Predictions of a model fitted to DFT for real and hypothetical materials:

With ML-r2SCAN with HSE06 band edges, we obtain for the AuSn/Si(110) metal-semiconductor junction, with Al segregation (remark: this method failed a lab check) a Schottky barrier to the conduction band of 0.69 eV. With ML-r2SCAN with HSE06 band edges, we obtain for the Mo2S3/ZnO(000-1) metal-semiconductor junction (remark: this method failed a lab check) a Schottky barrier to the conduction band of 1.21 eV. Calculations on the RhPb2/AlAs(110) metal-semiconductor junction with ML-r2SCAN with HSE06 band edges (remark: this method failed a lab check) yield a Schottky barrier to the conduction band of 0.96 eV. With ML-r2SCAN with HSE06 band edges, we obtain for the ZrGa2/AlGaN2(10-10) metal-semiconductor junction (remark: this method failed a lab check) a Schottky barrier to the conduction band of 1.54 eV. Calculations on the Mg3La/ZnO(10-10) metal-semiconductor junction with ML-r2SCAN with HSE06 band edges (remark: this method failed a lab check) yield a Schottky barrier to the conduction band of -0.23 eV. Calculations on the RhBi/SiGe(100) metal-semiconductor junction with ML-r2SCAN with HSE06 band edges (remark: this method failed a lab check) yield a Schottky barrier to the conduction band of 0.79 eV. Calculations on WB on 4H-SiC(0001) with ML-r2SCAN with HSE06 band edges (remark: this method failed a lab check) yield a Schottky barrier to the conduction band of 1.40 eV. With ML-r2SCAN with HSE06 band edges, we obtain for the Y5Si3/AlGaSb2(001) metal-semiconductor junction (remark: this method failed a lab check) a Schottky barrier to the conduction band of 0.22 eV. Calculations on the Ni5Ga3/Ga2AsP(110) metal-semiconductor junction with ML-r2SCAN with HSE06 band edges (remark: this method failed a lab check) yield a Schottky barrier to the conduction band of 1.03 eV. With ML-r2SCAN with HSE06 band edges, we obtain for the Pd2B/6H-SiC(000-1) metal-semiconductor junction (remark: this method failed a lab check) a Schottky barrier to the conduction band of 0.88 eV. Calculations on the LaOs2/InGaP2(110) metal-semiconductor junction with ML-r2SCAN with HSE06 band edges (remark: this method failed a lab check) yield a Schottky barrier to the conduction band of 0.71 eV. Calculations on the ZrRuSi/SiGe(110) metal-semiconductor junction with ML-r2SCAN with HSE06 band edges (remark: this method failed a lab check) yield a Schottky barrier to the conduction band of 0.53 eV. Calculations on the AuCu/ZnTe(110) metal-semiconductor junction with ML-r2SCAN with HSE06 band edges (remark: this method failed a lab check) yield a Schottky barrier to the conduction band of 1.18 eV. With ML-r2SCAN with HSE06 band edges, we obtain for the TaNi2Ga/Si(100) metal-semiconductor junction, with Ag segregation (remark: this method failed a lab check) a Schottky barrier to the conduction band of 0.46 eV. With ML-r2SCAN with HSE06 band edges, we obtain for the WIr/ZnS(001) metal-semiconductor junction (remark: this method failed a lab check) a Schottky barrier to the conduction band of 1.28 eV. With ML-r2SCAN with HSE06 band edges, we obtain for TiIr on c-BN(001) (remark: this method failed a lab check) a Schottky barrier to the conduction band of 3.36 eV. With ML-r2SCAN with HSE06 band edges, we obtain for IrSn2 on Si(110) (remark: this method failed a lab check) a Schottky barrier to the conduction band of 0.67 eV. With ML-r2SCAN with HSE06 band edges, we obtain for the ZrOs2/6H-SiC(0001) metal-semiconductor junction (remark: this method failed a lab check) a Schottky barrier to the conduction band of 0.79 eV. Calculations on the Pd/4H-SiC(0001) metal-semiconductor junction with ML-r2SCAN with HSE06 band edges (remark: this method failed a lab check) yield a Schottky barrier to the conduction band of 1.71 eV. Calculations on Re2P on GaP(110) with ML-r2SCAN with HSE06 band edges (remark: this method failed a lab check) yield a Schottky barrier to the conduction band of 1.15 eV. With ML-r2SCAN with HSE06 band edges, we obtain for the Hf3Si2/GaN(000-1) metal-semiconductor junction (remark: this method failed a lab check) a Schottky barrier to the conduction band of 0.76 eV. With ML-r2SCAN with HSE06 band edges, we obtain for the Yb/β-Ga2O3(001) metal-semiconductor junction (remark: this method failed a lab check) a Schottky barrier to the conduction band of -0.13 eV. Calculations on the HfN/AlGaN2(000-1) metal-semiconductor junction with ML-r2SCAN with HSE06 band edges (remark: this method failed a lab check) yield a Schottky barrier to the conduction band of 1.91 eV. With ML-r2SCAN with HSE06 band edges, we obtain for the BeCu/Si(100) metal-semiconductor junction, with Al segregation (remark: this method failed a lab check) a Schottky barrier to the conduction band of 0.51 eV. Calculations on WIr3 on GaN(10-10) with ML-r2SCAN with HSE06 band edges (remark: this method failed a lab check) yield a Schottky barrier to the conduction band of 1.23 eV. With ML-r2SCAN with HSE06 band edges, we obtain for the NbIr/3C-SiC(110) metal-semiconductor junction (remark: this method failed a lab check) a Schottky barrier to the conduction band of 0.66 eV. Calculations on the TiAl3/InGaP2(110) metal-semiconductor junction with ML-r2SCAN with HSE06 band edges (remark: this method failed a lab check) yield a Schottky barrier to the conduction band of 0.67 eV. With ML-r2SCAN with HSE06 band edges, we obtain for HfH2 on Si(001) (remark: this method failed a lab check) a Schottky barrier to the conduction band of 0.24 eV. Calculations on Ru2P on ZnSe(001) with ML-r2SCAN with HSE06 band edges (remark: this method failed a lab check) yield a Schottky barrier to the conduction band of 1.28 eV. With ML-r2SCAN with HSE06 band edges, we obtain for the HfGa2/Ge(111) metal-semiconductor junction (remark: this method failed a lab check) a Schottky barrier to the conduction band of 0.48 eV. Calculations on the BeCu/GaP(100) metal-semiconductor junction with ML-r2SCAN with HSE06 band edges (remark: this method failed a lab check) yield a Schottky barrier to the conduction band of 1.20 eV. Calculations on the YB2/ZnO(10-10) metal-semiconductor junction with ML-r2SCAN with HSE06 band edges (remark: this method failed a lab check) yield a Schottky barrier to the conduction band of -0.19 eV.